ZrFe₂Cu intermetallic [R-3m] by ML-r2SCAN → formation energy with spin-orbit coupling -0.05 eV/atom
niobium iridium indium antimonide (Nb₂Ir₂InSb) [I-42d] by ML-r2SCAN → hole mass (in the ab plane) 0.39 m_e
calcium iron ruthenium antimonide (CaFeRuSb₂) [I-4m2] by ML-r2SCAN → Young's modulus 68 GPa
TiRhPd intermetallic [P6₃/mmc] by ML-r2SCAN → daylight through a 10 nm film 11.0 %